| formula | space group | case | method | remark | result |
|---|---|---|---|---|---|
| Rh(001) on a rutile-type SnO₂(110) substrate | - | - | ML-r²SCAN+rVV10 with HSE06 band edges | - | barrier height Φ_Bn 0.10 eV |
| In₃V on an amorphous Al₂O₃ substrate | - | - | ML-DFT (r2SCAN) | a learned potential made the glass | work of adhesion W_ad for rigid separation 0.52 J m⁻² |
| gallium rhodium arsenide (GaRhAs₂) | Pmn2₁ | - | ML-DFT (PBEsol) | - | B_0 116 GPa |
| CaCu2SnGeMn4 | R3m | - | ML-r²SCAN+rVV10 | without LO-TO splitting | highest optical phonon frequency at Γ 258 cm^-1 |
| Zn₄TeSe₃ | R3m | tellurium–zinc anti-site defect pair, charge: 0 | ML-r²SCAN+rVV10 | - | energy cost of swapping two nearby atoms 4.91 eV |
| cubic BaF₂(110)/cubic CeO₂(110) heterojunction | - | - | ML-r²SCAN+rVV10 with HSE06 band edges | - | valence band step from CeO₂ to BaF₂ -2.75 eV |
| TaFe2 | P63/mmc | neutral Ta vacancy, Ta-rich | ML-DFT (r2SCAN) | - | E_f 3.17 eV |
| amorphous silicon aluminum oxynitride (Si₀.₆₅Al₀.₃₅O₁.₅₆₄N₀.₁₇₄) | - | - | ML-r²SCAN with HSE06's shift | a learned potential made the glass; this method failed a lab check | estimated E_Tauc 6.11 eV |
| amorphous Ge₀.₇Al₀.₃O₁.₈₅/InGaP₂ | - | - | ML-r²SCAN with hybrid band edges | a learned potential made the glass; this method failed a lab check | electron barrier height 1.26 eV |
| interface of SrHfO₃ with SrGeO₃, coherently strained to (001)-oriented Ba₀.₅Sr₀.₅Zr₀.₂₅Ge₀.₇₅O₃ | - | - | an ML model of a dielectric-dependent hybrid + SOC | this method failed a lab check | valence band step from SrGeO₃ to SrHfO₃ -0.47 eV |
| BiSn₂SbAs₂I₄ | R3m | - | ML-HSE06+D3 | - | estimated band gap 0.47 eV |
| gold gallium oxide (AuGaO₂) | I4̄m2 | - | ML-DFT (r2SCAN) | - | hole effective mass 0.71 m_e |
| BaSr2RuO5 | Immm | - | ML-hybrid DFT (HSE06) | - | estimated band gap 0.29 eV |
| tetragonal Mo₂N(001)/tetragonal CdZnTe₂(001) [zincblende (100)] junction, lattice match 2 | - | - | ML-r²SCAN+rVV10 | this method failed a lab check | work of interfacial separation 1.47 J m⁻² |
| RbPbBiBr6 | P-31c | - | ML-r²SCAN+rVV10 | - | conduction-band effective mass 1.15 m_e |
| gallium aluminum phosphide (Ga₂AlP₃) | Imm2 | point defect Gaᵢ, Δμ at the growth limit of lowest defect ΔH_f | ML-r²SCAN with HSE06 band edges | further charges may be stable | ΔH_f (E_F = E_VBM + E_g/2) 3.23 eV |
| amorphous Al–P (23 at.% Al and 77 at.% P) | - | - | ML-DFT (r2SCAN) | a learned potential made the glass | mass density ρ_m 3.08 g/cm^3 |
| In(SeO₃)(OH) | P1̄ | point defect Co_In | ML-hybrid DFT (HSE06) | further charges may be stable | acceptor ionization energy (0/−1) 1.60 eV |
| aluminum silicide (AlSi) | P6₃/mmc | - | ML-DFT (r2SCAN) | - | mean linear CTE at 300 K 11.8 ×10⁻⁶ K⁻¹ |
| Rb4ZrTe4 | P-42c | (101) surface | ML-r²SCAN+rVV10 | - | ionization potential (IP) 4.03 eV |
| BaTiO3/PbHfO3 on BaZr0.75Sn0.25O3(001) | - | - | an ML model of a dielectric-dependent hybrid + SOC | this method failed a lab check | conduction band step from BaTiO₃ to PbHfO₃ 0.81 eV |
| Ta₄Al₃GaSn₄O₂₄ | P2₁ | - | ML-r²SCAN+rVV10 | - | hole effective mass 3.8 m_e |
| strontium yttrium titanium oxide (Sr₃YTi₂O₉) | P3̄m1 | - | ML-hybrid DFT (HSE06) | - | estimated band gap 0.00 eV |
| interface of NaₓAg₁₋ₓNbO₃ (x = 0.5) with YGaₓLu₁₋ₓO₃ (x = 0.75), coherently strained to (001)-oriented La₀.₅Bi₀.₅ScO₃ | - | - | an ML model of a dielectric-dependent hybrid + SOC | this method failed a lab check | conduction band step from Na₀.₅Ag₀.₅NbO₃ to YGa₀.₇₅Lu₀.₂₅O₃ 2.74 eV |